Estimates, from a fitted model

For each compound: ML-estimated direct bandgap [eV]; ML-estimated E_g [eV]; ML-estimated static dielectric constant
Cd₂Si = 1.10, 0.51, 22.8
CsYbGeO4 = 3.15, 4.0, 11.2
CuPtS₂ (R3̄m) = 0.94, 0.8, 13.6
Cs2AgBiBr0.57I5.43 = 1.96, 1.9, 12.9
AsSeCl = 2.35, 2.2, 16.3
Ag₇As₃S₁₁ = 1.99, 1.8, 10.4
Al₀.₉₇La₀.₀₅In₁.₉₆Ga₁.₀₂P₄ = 2.30, 2.2, 11.8
Ge0.02Si0.98O2 = 7.87, 8.5, 4.52
Mg(As₂Sr₃)₂ = 1.55, 1.4, 15.5
NiBiW2O8 = 2.99, 2.8, 26.9
SrYKSe₃ = 3.39, 3.2, 10.8
MoS₀.₇₅O₂.₂₅ = 2.28, 2.2, 8.7
WS₁.₈₅Se₀.₁₅ = 1.81, 2.0, 11.4
Eu₃Rb₂Ti₂O₈ = 2.06, 2.2, 17.2
Ge₀.₈₄Sn₀.₁₆S = 1.53, 1.5, 26.2
Cd₂Os₂S₇ = 0.67, 0.67, 15.6
Sr₀.₇₅₂Ba₁.₁₂₈Ta₁₅O₃₂ = 0.63, 0.37, 25.0
Mn₂Cd₃Te₃Se₂ = 1.74, 1.7, 11.9
Pt₀.₅Pd₀.₅Se₂ = 0.89, 0.69, 21.3
GeSe₀.₁Te₀.₉ = 0.35, 0.65, 99
Sn0.73Ge0.27S (Pnma) = 1.33, 1.3, 26.6
GaSeI = 2.69, 2.7, 7.8
DyS6Ta3 = 0.98, 0.71, 18.2
Ga₀.₉In₀.₁P = 2.38, 2.2, 11.3